Estimates, from a fitted model

Columns: ML-estimated band gap [electron-volts]; ML-estimated Debye θ [K]; ML-estimated enthalpy of formation ΔH_f [eV/atom]
Rb₄Ag₉(BiS₃)₄: 1.42 162 -0.49
Sr₃Bi(PS₄)₃: 2.69 240 -1.07
zinc nickel nitride Zn₂.₇₆Ni₀.₂₄N₂: 1.59 428 -0.15
C₆.₉₅Ag₀.₀₅NClF₄: 2.21 209 -0.46
RbP₄H₄BrCl₂O₃: 3.76 193 -0.97
silver indium gadolinium telluride AgIn₀.₉₅Gd₀.₀₅Te₂: 1.04 155 -0.33
Bi2S2.7O0.3: 1.00 188 -0.39
manganese sodium oxide MnNa₃O₃: 1.66 429 -1.84
CaMnH₄ClO₆: 2.99 371 -1.55
N₀.₉₂C₀.₀₈: 5.79 200 0.71
Rb2NaVCl6: 2.60 207 -2.00
K3TbGe2O7: 4.83 357 -2.45
Ba₃Ga₂(PS₄)₄: 3.49 244 -1.09
Si₀.₈₂Sn₀.₁₈O₂: 6.12 547 -2.90
PPtS: 1.22 328 -0.59
LaHSe: 2.16 313 -1.69
Ga4SiC4 (P63mc): 2.06 587 0.07
Ni5Au3O9Cl: 1.83 318 -0.77
Pb0.9Bi0.1O2: 1.84 281 -0.96
samarium iron sulfide Sm₂FeS₄: 1.11 298 -1.82
Cd1.2Hg0.8GaAgS4: 1.81 215 -0.57
Ga1.5Cu0.22S2.78: 2.48 310 -0.86
CsB3P2O10: 7.74 435 -2.62
CsV₀.₀₆Ti₀.₉₄P₂S₈: 1.71 202 -0.84
dysprosium holmium aluminum chloride Dy₀.₈Ho₀.₂Al₃Cl₁₂: 6.48 175 -2.02
holmium phosphide HoP₂: 0.81 358 -1.18
Cd3As1.35P0.65: 0.19 194 -0.17
Cu3AsClO4: 2.42 299 -0.99
Ba₄Bi₀.₉Ir₀.₁AsO: 0.67 172 -1.62
Li₃Sm₂Sb₃Te₃Se₆: 0.77 196 -1.04
hexagonal YSc(FeO₃)₂ (P6₃cm): 1.85 551 -2.83
TeCdSe2: 1.31 166 -0.29